compound & functional & remark & result \\
\hline
R-3 CaSnO3(01-12) on P3221 CaIr2P2(10-10) & ML-r²SCAN+rVV10 with HSE06 band edges & - & conduction band offset E_c(CaSnO3) − E_c(CaIr2P2) 0.38 eV \\
PdP2O6 (010) [Pmna]/Sr3In2O6 (001) [I4/mmm] stack & ML-r²SCAN+rVV10 with HSE06 band edges & - & conduction band offset E_c(PdP2O6) − E_c(Sr3In2O6) -0.16 eV \\
Cs2SnCl6 (110) [Fm-3m]/AlGaAs2 (001) [P-4m2] [zincblende (100)] stack & ML-r²SCAN+rVV10 with HSE06 band edges & - & conduction band offset E_c(Cs2SnCl6) − E_c(AlGaAs2) -1.12 eV \\
P63mc CdS(11-20) on Fd-3m Pb(100) & ML-r²SCAN+rVV10 with HSE06 band edges & - & conduction band offset E_c(CdS) − E_c(Pb) 0.01 eV \\
NiSi3P4 (101) [I-42m]/Ba3V2O8 (01-12) [R-3m] stack & ML-r²SCAN+rVV10 with HSE06 band edges & - & conduction band offset E_c(NiSi3P4) − E_c(Ba3V2O8) -0.72 eV \\
SrHfO3 (010) [Pnma]/BP (110) [F-43m] stack & ML-r²SCAN+rVV10 with HSE06 band edges & - & conduction band offset E_c(SrHfO3) − E_c(BP) 1.62 eV \\
BeTe (110) [F-43m]/FeSe2 (001) [Pnnm] stack, coincidence cell 2 & ML-r²SCAN+rVV10 with HSE06 band edges & - & conduction band offset E_c(BeTe) − E_c(FeSe2) 0.61 eV \\
Ibam SiSe2(110) on F-43m GaN(110) & ML-r²SCAN+rVV10 with HSE06 band edges & - & conduction band offset E_c(SiSe2) − E_c(GaN) -0.78 eV \\
CuGaTe2 (110) [I-42d]/BaSnO3 (110) [Pm-3m] stack & ML-r²SCAN+rVV10 with HSE06 band edges & - & conduction band offset E_c(CuGaTe2) − E_c(BaSnO3) 1.55 eV \\
K2S (110) [Fm-3m]/RbBr (100) [Fm-3m] stack & ML-r²SCAN+rVV10 with HSE06 band edges & - & conduction band offset E_c(K2S) − E_c(RbBr) 0.01 eV \\
C2/m ZnV2O6(10-1) on P63/mmc ScAl3C3(0001) & ML-r²SCAN+rVV10 with HSE06 band edges & - & conduction band offset E_c(ZnV2O6) − E_c(ScAl3C3) -0.43 eV \\
LiZnN (110) [F-43m]/NdRhO3 (001) [Pnma] stack & ML-r²SCAN+rVV10 with HSE06 band edges & 4f levels left out & conduction band offset E_c(LiZnN) − E_c(NdRhO3) 0.04 eV \\
RbLaS2 (10-14) [R-3m]/InP (110) [F-43m] stack & ML-r²SCAN+rVV10 with HSE06 band edges & - & conduction band offset E_c(RbLaS2) − E_c(InP) 0.89 eV \\
BaCu2S2 (001) [Pnma]/CdBr2 (0001) [P63mc] [4H polytype] stack & ML-r²SCAN+rVV10 with HSE06 band edges & - & conduction band offset E_c(BaCu2S2) − E_c(CdBr2) 1.26 eV \\
ZnTiO3 (0001) [R-3]/BaSe3 (101) [P-421m] stack, coincidence cell 2 & ML-r²SCAN+rVV10 with HSE06 band edges & - & conduction band offset E_c(ZnTiO3) − E_c(BaSe3) 0.94 eV \\
Y3TaO7 (100) [C2221]/BN (110) [F-43m] stack, coincidence cell 2 & ML-r²SCAN+rVV10 with HSE06 band edges & - & conduction band offset E_c(Y3TaO7) − E_c(BN) -0.91 eV \\